ML estimates for known or invented materials (not simulated directly).

* CdYAgTe3 in Cmcm: ML-r²SCAN+rVV10 electron density of states mass 1.05 m_e
* C<sub>14</sub>H<sub>9</sub>O<sub>10</sub>Se<sub>2</sub>Yb in #2: ML-r²SCAN+rVV10 electron density of states mass 21.6 m_e